crystal & functional & remark & effective work function [eV] \\
\hline
a-SiO2 with an AlLa metal gate & ML-DFT (r2SCAN) & a learned potential made the glass; this method failed a lab check & 3.09 \\
a-Al2O3 with a Ga3Zr metal gate & ML-DFT (r2SCAN) & a learned potential made the glass; this method failed a lab check & 3.99 \\
a-ZrO2 with a Bi3Lu metal gate & ML-DFT (r2SCAN) & a learned potential made the glass; this method failed a lab check & 3.76 \\
a-HfO2 with a PtTa metal gate & ML-DFT (r2SCAN) & a learned potential made the glass; this method failed a lab check & 4.03 \\
a-Al2O3 with a Co3Ti metal gate, interfacial oxygen 4.5 nm⁻² & ML-DFT (r2SCAN) & a learned potential made the glass; this method failed a lab check & 4.64 \\
Ta3Ni on amorphous HfO2 & ML-DFT (r2SCAN) & a learned potential made the glass; this method failed a lab check & 3.78 \\
a-HfO2 with a Sr3Ir metal gate & ML-DFT (r2SCAN) & a learned potential made the glass; this method failed a lab check & 3.24 \\
a-Al2O3 with a Mo3Mn metal gate, interfacial oxygen 7 nm⁻² & ML-DFT (r2SCAN) & a learned potential made the glass; this method failed a lab check & 4.82 \\
a-ZrO2 with a largely disordered Al3Hf metal gate, interfacial oxygen 4.5 nm⁻² & ML-DFT (r2SCAN) & a learned potential made the glass; this method failed a lab check & 3.56 \\
a-Al2O3 with a Si metal gate & ML-DFT (r2SCAN) & a learned potential made the glass; this method failed a lab check & 3.90 \\
Zr3Rh on amorphous ZrO2 & ML-DFT (r2SCAN) & a learned potential made the glass; this method failed a lab check & 3.68 \\
a-HfO2 with a crystalline Ni3Ir metal gate & ML-DFT (r2SCAN) & a learned potential made the glass; this method failed a lab check & 4.76 \\
crystalline Sc3Pb on amorphous Al2O3 with 2 O/nm² between them & ML-DFT (r2SCAN) & a learned potential made the glass; this method failed a lab check & 3.37 \\
a-HfO2 with a crystalline Ta3NbN4 metal gate, interfacial oxygen 4.5 nm⁻² & ML-DFT (r2SCAN) & a learned potential made the glass; this method failed a lab check & 4.59 \\
a-Al2O3 with a Si3Hf metal gate & ML-DFT (r2SCAN) & a learned potential made the glass; this method failed a lab check & 4.06 \\
a-HfO2 with a crystalline TiN metal gate & ML-DFT (r2SCAN) & a learned potential made the glass; this method failed a lab check & 3.67 \\
a-HfO2 with an AgZr metal gate & ML-DFT (r2SCAN) & a learned potential made the glass; this method failed a lab check & 3.58 \\
a-HfO2 with a Pt3Tl metal gate & ML-DFT (r2SCAN) & a learned potential made the glass; this method failed a lab check & 4.66 \\
Pd3Ru on amorphous SiO2 & ML-DFT (r2SCAN) & a learned potential made the glass; this method failed a lab check & 4.65 \\
Ag3Cr on amorphous ZrO2 & ML-DFT (r2SCAN) & a learned potential made the glass; this method failed a lab check & 4.02 \\
a-HfO2 with a GaMn metal gate & ML-DFT (r2SCAN) & a learned potential made the glass; this method failed a lab check & 3.97 \\
a-HfO2 with a crystalline PtTiN2 metal gate & ML-DFT (r2SCAN) & a learned potential made the glass; this method failed a lab check & 4.20 \\
a-Al2O3 with a LaTa metal gate, interfacial oxygen 7 nm⁻² & ML-DFT (r2SCAN) & a learned potential made the glass; this method failed a lab check & 3.10 \\
a-ZrO2 with a crystalline Y3TaC4 metal gate & ML-DFT (r2SCAN) & a learned potential made the glass; this method failed a lab check & 3.57 \\